Task: estimate the ML-r²SCAN result for orthorhombic Bi1 Co6 Zn5 (space group Immm).
Answer: energy of the lowest plasmon mode 15.4 eV

Task: estimate the ML-r²SCAN result for monoclinic Ba4 In1 Pd1 (space group C2/c).
Answer: energy of the lowest plasmon mode 7.7 eV

Q: What does ML-r²SCAN give for Zr3NiIr2GaAl2 (space group Amm2)?
A: The energy of the lowest plasmon mode is 17.1 eV.

Q: What does ML-r²SCAN give for trigonal As1 Bi2 Se3 (space group P-3m1)?
A: The energy of the lowest plasmon mode is 16.0 eV.

Q: What does ML-r²SCAN give for tetragonal Cs1 O2 Sc4 Si1 Te2 (space group P4/mmm)?
A: The energy of the lowest plasmon mode is 7.8 eV.

Task: estimate the ML-r²SCAN result for tetragonal Ruddlesden–Popper La4Ni3O10.
Answer: energy of the lowest plasmon mode 4.9 eV

Q: What does ML-r²SCAN give for LiAu2PbSe4 (space group I-4)?
A: The energy of the lowest plasmon mode is 14.4 eV.

Q: What does ML-r²SCAN give for hexagonal Au1 Mg1 N2 Sc4 (space group P-6m2)?
A: The energy of the lowest plasmon mode is 12.2 eV.

Q: What does ML-r²SCAN give for TeC2Cu (space group Cmcm)?
A: The energy of the lowest plasmon mode is 8.7 eV.

Task: estimate the ML-r²SCAN result for tetragonal Al1 Ni6 Zr1 (space group P4/mmm).
Answer: energy of the lowest plasmon mode 15.8 eV

Task: estimate the ML-r²SCAN result for tetragonal Pt1 Rh1 Sc6 (space group P4/mmm).
Answer: energy of the lowest plasmon mode 12.4 eV

Task: estimate the ML-r²SCAN result for orthorhombic Ga4 Ir1 La2 Si8 (space group Pmc21).
Answer: energy of the lowest plasmon mode 15.5 eV

Task: estimate the ML-r²SCAN result for tetragonal Cu32 Ga16 Sc1 Y7 (space group I4/mmm).
Answer: energy of the lowest plasmon mode 13.9 eV

Q: What does ML-r²SCAN give for rhombohedral Ca1 Eu1 Ge2 Pd5 (space group R-3m)?
A: The energy of the lowest plasmon mode is 11.9 eV.

Task: estimate the ML-r²SCAN result for rhombohedral Al2 Ge2 La1 Rh2 (space group R-3m).
Answer: energy of the lowest plasmon mode 15.9 eV

Q: What does ML-r²SCAN give for orthorhombic Hf1 Te1 (space group Pnma)?
A: The energy of the lowest plasmon mode is 18.9 eV.

Task: estimate the ML-r²SCAN result for tetragonal Ba1 Sc1 Zn2 (space group P4/mmm).
Answer: energy of the lowest plasmon mode 10.6 eV

Q: What does ML-r²SCAN give for tetragonal Al2 Hf1 Zn1 (space group I4mm)?
A: The energy of the lowest plasmon mode is 16.3 eV.

Task: estimate the ML-r2SCAN+rVV10 result for Pt2RhAs6 (space group C2/m).
Answer: energy of the lowest plasmon mode 20.2 eV

Task: estimate the ML-r²SCAN result for monoclinic Al7 Fe1 Ga3 Ir1 (space group P21/m).
Answer: energy of the lowest plasmon mode 16.8 eV

Q: What does ML-r²SCAN give for NiAg5Ir2 (space group Pbam)?
A: The energy of the lowest plasmon mode is 15.3 eV.

Task: estimate the ML-r²SCAN result for tetragonal Ca1 La2 Mg3 (space group P4/mmm).
Answer: energy of the lowest plasmon mode 10.3 eV

Q: What does ML-r²SCAN give for orthorhombic Mg2 Pd2 Sn1 (space group Immm)?
A: The energy of the lowest plasmon mode is 12.5 eV.

Task: estimate the ML-r²SCAN result for tetragonal Ba1 Ga4 Ge2 (space group P42/mnm).
Answer: energy of the lowest plasmon mode 12.9 eV